## RhBi8Ag7Tl16Br48 in I4/m
ML-HSEsol results
density: 6.4 g/cm³

## YFeSn3 in I4mm
ML-r2SCAN results
highest plasma frequency: 3.4 eV

## NiPd5Pt6 in Cccm
ML-r2SCAN results
absorption of a small sphere in water (400 to 700 nm): 13 μm²/μm³

## Cr3Mg4YBa8O9 in I4/mmm
ML-r2SCAN+rVV10 results
width of hyperbolic range: 0.23 eV

## Sn2Te3O12 in P-1
ML-r2SCAN results
bulk over shear modulus: 1.6

## ZnBeS2 in Cm
ML-r2SCAN results
vibrational free energy (600 K): -70 meV/atom

## CoMnMg2O6 in P1
ML-r2SCAN+U results
magnetisation: 0.42 T

## CrLa2NaO6 in P-1
ML-r2SCAN+U results
density: 5.3 g/cm³

## Sc3Cu2KSe6 in C2/m
ML-HSE06 results
predicted band gap with spin-orbit coupling: 1.4 eV

## Pd3Yb3Ge8 in Immm
ML-r2SCAN results
lowest plasma frequency: 2.1 eV

## MoSi2 (001)/CuZn (110) interface
ML-r2SCAN+rVV10 results
remark: this method failed a lab check
work of adhesion (at most twice the metal's surface energy): 2.8 J/m²

## Nb5HfLaC12 in C2/m
ML-r2SCAN results
least unscreened plasma energy over polarisations: 2.7 eV

## In3RuSc2 in P63/mmc
ML-r2SCAN results
lead of parallel spins over the best other order: 2 meV per magnetic atom

## PdIr3Y8 in R-3
ML-r2SCAN results
interband ε2 (1.5 eV): 22

## Y6SeO12 in R-3
ML-r2SCAN results
mean longitudinal polar phonon: 69 meV

## Cr3MnRh12 in P4/mmm
ML-r2SCAN results
daylight through a 10 nm film: 12 %